# Learned estimates of DFT results for known or invented materials (not first-principles results)

1. Fr2KMn4F15 (#139): ML-r2SCAN+U estimated VBM–CBM gap 1.46 eV
2. CsBa2Ge3SbSe (#12): ML-r2SCAN+rVV10 estimated VBM–CBM gap 0.96 eV
3. ScAgGa (#44): ML-DFT (r2SCAN) estimated VBM–CBM gap 0.00 eV
4. Co2Ta8Ru (C2/m): ML-DFT (r2SCAN) estimated VBM–CBM gap 0.00 eV